Estimated by a model fitted to DFT

Formula; Method; Remark; Work of separation W_sep [J/m2]
tetragonal WSi2(101)/orthorhombic OsAs2(010) interface; estimated r2SCAN+rVV10; this method failed a lab check: work of separation; 2.39